Learned estimates of DFT results for materials that may not exist (not simulated directly):

ML-HSE06 run on Rh2Ac5O12 (space group C2/m, #12) finished: estimated minimum vertical gap between the valence and conduction bands = 1.08 eV
ML-r2SCAN run on Zn3Ca2Si6 (space group P-62m, #189) finished: R at λ = 633 nm = 46.7 %
ML-r2SCAN shifted to the HSE06 gap run on V2ZrCaO8 (space group P-3m1, #164) finished: double refraction for 589 nm light = 0.087
ML-r2SCAN run on ScMoC (space group Pmmn) finished: CIE 1976 lightness = 74.5
ML-r2SCAN+U run on MoKCs2F6 (space group R-3m, #166) finished: pressure coefficient of the band gap dE_g/dP = 124 meV/GPa
ML-r2SCAN run on Li2MgGeS4 (space group Pc) finished: effective LO phonon energy ħω_LO = 49.5 meV
ML-r2SCAN+rVV10 run on HgKSeI (space group Pmma, #51) finished: stiffness matrix element C12 = 13 GPa
ML-r2SCAN+rVV10 with HSE06 band edges run on Sn(100) (I4_1/amd) on an AlInAs2(100) (P-4m2) [zincblende (110)] substrate (remark: this method failed a lab check) finished: Schottky barrier height for holes = 0.66 eV
ML-r2SCAN run on Cu2Ga5Al2Sc5Zr2 (space group C2/m, #12) finished: imaginary dielectric function ε2 (interband only) at 1.25 eV = 28.3
ML-r2SCAN run on SnGa6V5 (space group Ibam, #72) finished: spontaneous magnetization = 0.001 T
ML-r2SCAN run on NiO2As2 (space group Fmm2, #42) finished: stiffness matrix element C33 = 86 GPa
ML-r2SCAN run on SnNi12TlY11 (space group P4/n, #85) finished: stiffness matrix element C12 = 66 GPa
ML-r2SCAN run on ScRhZn2Ge (space group Imm2) finished: imaginary dielectric function ε2 (interband only) at 2 eV = 14.8
ML-r2SCAN run on V2Be2O7 (space group C2/m, #12) finished: wavenumber ν̃ of the most intense IR line = 795 cm-1
ML-r2SCANh run on SrAg2TiSe4 (space group I-42m) finished: V/N = 26.5 Å3/atom
ML-r2SCAN run on Ti9Hf9Se2 (space group P6/mmm, #191) finished: density of states at the Fermi energy = 0.68 per eV per atom